These notes report only estimates from a machine-learned model of what the named methods would give, not calculations or measurements. Some random noise has been added.

System: a-Si0.7Ge0.3O2 on Si(001) with Cu at an interstitial site at the interface (remark: an idealized interface; a learned potential made the glass); functional: ML-estimated r²SCAN; segregation energy (best interface site versus semiconductor bulk, negative values favour pile-up): -1.3 eV.
With the ML-estimated r²SCAN functional, the interfacial dopant segregation energy for substitutional Al on the Si site at the boundary between Si(110) and a film of Zn (remark: an idealized interface) works out to -1.28 eV.
Estimated energy of segregation (dopant at the optimal interface site minus dopant in the semiconductor) for one F atom in an interstitial position at the junction of Ti2Ga3 and Si(111) (remark: an idealized interface) (ML-estimated r²SCAN): -1.69 eV.
The table lists the ML-estimated r²SCAN interfacial dopant segregation energy for substitutional Bi where Ti5Si3 meets SiGe(001) (remark: an idealized interface) as -1.32 eV.
The ML-estimated r²SCAN prediction for the segregation energy (negative when the best interface site is more stable than a site inside the semiconductor) of interstitial Au at an interface site in the TiAl/SiGe(110) stack (remark: an idealized interface) is -2.47 eV.
The short answer is that the ML-estimated r²SCAN energy of segregation (dopant at the optimal interface site minus dopant in the semiconductor) for C at an interstitial site placed at the Hf5Ge3-on-SiGe(001) interface (remark: an idealized interface) is -2.4 eV.
Within ML-estimated r²SCAN, the interfacial dopant segregation energy for the N_i defect at the interface of RhGe (MnP type) on SiGe(110) (remark: an idealized interface) comes to -1.65 eV.
The short answer is that the ML-estimated r²SCAN dopant segregation energy (positive if the dopant prefers the semiconductor interior to every interface site) for an extra O atom between lattice sites at the Si(110) face beneath a layer of Ni3Ge (remark: an idealized interface) is -0.8 eV.
Applied to interstitial Ni at the plane of contact between Li (bcc) and SiGe(110) (remark: an idealized interface), ML-estimated r²SCAN gives the dopant segregation energy (best interface site relative to the semiconductor interior, negative if the interface is preferred) as -0.73 eV.
For a system consisting of one Be atom in place of a host Si atom located at the SiGe(110)/Nb3Rh boundary (remark: an idealized interface), the ML-estimated r²SCAN interface segregation energy (referenced to the dopant inside the semiconductor, negative if the best interface site attracts it) is about -1.4 eV.
Result for an interstitial Pt atom at the interface that Si(001) forms with MoN (rock salt) (remark: an idealized interface), ML-estimated r²SCAN level, interfacial dopant segregation energy: -1.0 eV.
In the case of a substitutional Zn atom in the interfacial region of NiAs2 (relaxed from COD 9012572)/Si(001) (remark: an idealized interface), the segregation energy from ML-estimated r²SCAN is -1.75 eV.
